| formula | theory | remark | ideal work of separation [J/m^2] |
|---|---|---|---|
| Bi$_2$Ir$_2$O$_7$(100) [Fd$\bar{3}$m]/Ge$_3$N$_4$(0001) [P6$_3$/m] stack | ML-r²SCAN+rVV10 | this method failed a lab check | 2.10 |
| LaGaO$_3$(001) [Pnma]/ZrW$_2$(111) [Fd$\bar{3}$m] stack | ML-r²SCAN+rVV10 | this method failed a lab check | 3.52 |
| Ba$_4$Sb$_2$O(001) [I4/mmm]/K$_2$PtS$_2$(011) [Immm] stack, lattice match 2 | ML-r²SCAN+rVV10 | this method failed a lab check | 0.50 |
| YAg(110) [Pm$\bar{3}$m]/KMgF$_3$(100) [Pm$\bar{3}$m] stack | ML-r²SCAN+rVV10 | this method failed a lab check | 0.84 |
| CoGa(110) [Pm$\bar{3}$m]/Ba$_2$SnO$_4$(001) [I4/mmm] stack | ML-r²SCAN+rVV10 | this method failed a lab check | 0.66 |
| Fm-3m AcH2(111) on P63/mmc NbSe2(0001) | ML-r²SCAN+rVV10 | this method failed a lab check | 2.01 |
| ZrGe$_2$(010) [Cmcm]/ZnS(100) [F$\bar{4}$3m] stack | ML-r²SCAN+rVV10 | this method failed a lab check | 1.72 |
| AlPO$_4$(10$\bar{1}$0) [P3$_1$21]/Rb$_2$PtS$_2$(001) [Immm] stack | ML-r²SCAN+rVV10 | this method failed a lab check | 0.44 |
| Zr(0001) [P6$_3$/mmc]/SiGe(110) [F$\bar{4}$3m] stack | ML-r²SCAN+rVV10 | this method failed a lab check | 3.40 |
| TaNi$_2$(112) [I4/mmm]/Cu$_2$GeS$_3$(010) [Cc] stack, lattice match 2 | ML-r²SCAN+rVV10 | this method failed a lab check | 2.96 |
| KZnF$_3$(110) [Pm$\bar{3}$m]/SrTiO$_3$(110) [Pm$\bar{3}$m] stack, lattice match 3 | ML-r²SCAN+rVV10 | this method failed a lab check | 2.25 |
| P4/nmm BaHfN2(001) on P21/m ZrSe3(001) | ML-r²SCAN+rVV10 | this method failed a lab check | 0.70 |